monoclinic HfCa₃O₅ in C2/m was studied in ML-r²SCAN, where its shear modulus μ equals 62 GPa. HgGeSe in Pmn21 was studied in ML-HSE, where its high-frequency dielectric constant equals 12.7.